Predictions of a model fitted to DFT.

Calculations on Ta$_{2}$O$_{3}$(TeO$_{3}$)$_{2}$ (space group P2$_{1}$/c) with ML-HSE06 hybrid DFT yield a predicted energy gap of 4.53 eV.
Calculations on Cs$_{3}$Ag$_{2}$F$_{7}$ (space group I4/mmm) with ML-HSE06 hybrid DFT yield a predicted energy gap of 0.00 eV.
Calculations on SrGa(HSbO$_{4}$)(SbO$_{4}$)·2H$_{2}$O (space group P2$_{1}$) with ML-HSE06 hybrid DFT yield a predicted energy gap of 4.41 eV.
With ML-DD-r²SCANH with spin-orbit coupling, we obtain for Ca2ZrO4 (space group Pnma) a predicted energy gap of 6.90 eV.
With ML-HSE06 hybrid DFT, we obtain for Nb$_{2}$SeS$_{2}$ (space group C2) a predicted energy gap of 0.00 eV.
Calculations on Al$_{7}$Zn$_{5}$GaSe$_{4}$S$_{12}$ (space group P-1) with ML-DD-RSH-CAM with spin-orbit coupling yield a predicted energy gap of 3.54 eV.
With ML-HSE06 hybrid DFT, we obtain for CsB$_{3}$P$_{4}$ (space group P-1) a predicted energy gap of 2.26 eV.
Calculations on C6H6KLiO7 (space group P-1) with ML-HSE06 hybrid DFT yield a predicted energy gap of 6.18 eV.
Calculations on ordered CsSn$_{0.5}$Si$_{1.5}$As$_{3}$ (space group C2/c) with ML-HSE06 hybrid DFT yield a predicted energy gap of 1.23 eV.
With ML-GW (G0W0@r²SCAN), we obtain for LiAlSi$_{2}$As$_{4}$ (space group Pmn2$_{1}$) a predicted energy gap of 1.54 eV.
With ML-HSE06 hybrid DFT, we obtain for Y4Zr3O12 (space group R-3) a predicted energy gap of 5.78 eV.
With an ML model of an optimally tuned hybrid with spin-orbit coupling, we obtain for ordered Mg$_{0.0625}$Zn$_{1.9375}$OSe (space group C2) a predicted energy gap of 2.22 eV.
Calculations on Ge$_{3}$H$_{8}$C$_{3}$N$_{2}$O$_{3}$ (space group P-3m1) with ML-HSE06 hybrid DFT yield a predicted energy gap of 5.09 eV.
With ML-HSEsol, we obtain for Lu$_{2}$MnSiTe$_{2}$O$_{11}$ (space group Pmn2$_{1}$) a predicted energy gap of 3.36 eV.
With an ML model of an optimally tuned hybrid with spin-orbit coupling, we obtain for C11H12BrClN2O2 (space group P-1) a predicted energy gap of 5.23 eV.
Calculations on PrRhS$_{4}$ (space group C2/c) with ML-HSE06 hybrid DFT (remark: 4f levels left out) yield a predicted energy gap of 1.27 eV.
With ML-HSE06 hybrid DFT, we obtain for Y$_{5}$Sc$_{3}$S$_{8}$ (space group R-3m) a predicted energy gap of 0.00 eV.
With ML-HSE06 hybrid DFT, we obtain for InC$_{4}$AsH$_{12}$Cl$_{4}$ (space group F-43m) a predicted energy gap of 4.67 eV.
With ML-G0W0 with spin-orbit coupling, we obtain for Na$_{2}$HgI$_{2}$ (space group R-3m) a predicted energy gap of 4.22 eV.
With an ML model of an optimally tuned hybrid with spin-orbit coupling, we obtain for Nb9SbO25 (space group I-4) a predicted energy gap of 4.09 eV.
With ML-HSE06 with spin-orbit coupling, we obtain for Ti$_{20}$Cu$_{2}$Ge$_{10}$Sb$_{15}$Au (space group P-6) a predicted energy gap of 0.00 eV.
With ML-HSE06 hybrid DFT, we obtain for Mo$_{7}$Bi$_{8}$Se$_{14}$ (space group P3) a predicted energy gap of 0.61 eV.
With ML-HSE06 hybrid DFT, we obtain for LiF (space group Pnma) a predicted energy gap of 10.53 eV.
Calculations on Al$_{2}$SiO$_{5}$ (space group P-1) with an ML model of an optimally tuned hybrid with spin-orbit coupling yield a predicted energy gap of 9.74 eV.